At the ML-HSE06+SOC level, an InAs1−xPx (x = 0.1875)/MgSe1−xTex (x = 0.0625) heterostructure on a (110) GaAs substrate (remark: this method failed a lab check) shows a valence-band offset (first layer minus the second layer) of 1.62 eV.
According to ML-HSE06+SOC, an InxAl1−xSb (x = 0.3125)/MgSe1−xTex (x = 0.6875) heterostructure on a (001) AlSb substrate (remark: this method failed a lab check) has a valence-band offset (first layer minus the second layer) of 1.44 eV.
At the ML-HSE06+SOC level, an AlAs1−xSbx (x = 0.8125)/GaAs1−xPx (x = 0.6875) heterostructure on a (001) GaAs substrate (remark: this method failed a lab check) shows a valence-band offset (first layer minus the second layer) of 0.73 eV.
At the ML-HSE06+SOC level, a ZnxCd1−xS (x = 0.5625)/GaAs heterostructure on a (001) Si0.625Ge0.375 substrate (remark: this method failed a lab check) shows a valence-band offset (first layer minus the second layer) of -1.53 eV.
According to ML-HSE06+SOC, In0.3125Ga0.6875N/Al0.1875Ga0.8125N on AlN(0001) (remark: this method failed a lab check) has a valence-band offset (first layer minus the second layer) of 0.59 eV.
At the ML-HSE06+SOC level, an InAs1−xSbx (x = 0.1875)/AlxGa1−xP (x = 0.9375) heterostructure on a (001) InP substrate (remark: this method failed a lab check) shows a valence-band offset (first layer minus the second layer) of 0.98 eV.
At the ML-HSE06+SOC level, an In0.3125Ga0.6875As0.25Sb0.75/In0.25Ga0.75As0.5625Sb0.4375 heterostructure on a (001) GaSb substrate (remark: this method failed a lab check) shows a valence-band offset (first layer minus the second layer) of 0.09 eV.
According to ML-HSE06+SOC, an In0.3125Ga0.6875As0.6875P0.3125/InxAl1−xAs (x = 0.5625) heterostructure on a (001) InP substrate (remark: this method failed a lab check) has a valence-band offset (first layer minus the second layer) of 0.24 eV.
According to ML-HSE06+SOC, a Hg0.0625Cd0.9375S0.375Se0.625/Hg0.125Zn0.25Cd0.625S0.875Te0.125 heterostructure on a (001) MgSe0.875Te0.125 substrate (remark: this method failed a lab check) has a valence-band offset (first layer minus the second layer) of -0.12 eV.
At the ML-HSE06+SOC level, an In0.8125Al0.1875As0.25P0.75/ZnTe heterostructure on a (001) Zn0.125Cd0.875Se substrate (remark: this method failed a lab check) shows a valence-band offset (first layer minus the second layer) of -0.23 eV.
At the ML-HSE06+SOC level, ZnSe/Al0.5Ga0.5As0.25Sb0.75 on GaAs(001) (remark: this method failed a lab check) shows a valence-band offset (first layer minus the second layer) of -1.68 eV.
According to ML-HSE06+SOC, a Mg0.125Cd0.125Zn0.75O/AlxGa1−xN (x = 0.6875) heterostructure on a (0001) Al0.1875Ga0.8125N substrate (remark: this method failed a lab check) has a valence-band offset (first layer minus the second layer) of 0.52 eV.